Within ML-r2SCAN+rVV10 with HSE06 band edges, the Al vacancy (V_{Al}) in ordered Ga₀.₅Al₀.₅Sb (space group Cc) (remark: further charges may be stable) is found to have a transition level above valence band (+1/0) of 0.17 eV. Within ML-r2SCAN+rVV10 with HSE06 band edges, a Ni-on-Cu substitution (Ni_{Cu}) in CuC₂N₃ (space group Cmcm) (remark: further charges may be stable) is found to have a transition level above valence band (+1/0) of 1.08 eV. Au on S's site in GeS3 (space group Pc) was studied in ML-r2SCAN+rVV10 with HSE06 band edges (remark: further charges may be stable), where its transition level above valence band (+1/0) equals 0.94 eV. A Te-on-Sb substitution (Te_{Sb}) in cubic CsK₂Sb was studied in ML-HSE06 (remark: further charges may be stable), where its transition level above valence band (+1/0) equals 1.79 eV.